Estimates, from a fitted model

# ML-estimated highest optical phonon frequency [cm-1]; ML-estimated total thermal conductivity [W m⁻¹ K⁻¹]; ML-estimated melting temperature T_m [K]; ML-estimated elastic modulus [GPa]; ML-estimated Debye temperature [kelvins]
Nb₂Co₃O₈ = 811 2.32 1729 150 447
Eu₀.₉₄Ca₀.₀₆O = 266 2.25 2290 130 348
CeCuSi2 = 385 9.6 1627 160 384
DyMgCu = 237 18.4 1031 57 235
PdLi₂C₂ = 1950 7.3 1222 71 347
Tc₂Te₇ = 236 3.92 1157 49 166
C₂IN₄O₃F₅ = 2267 1.12 268 12 158
BiNa₃Se₃ = 202 0.67 966 34 190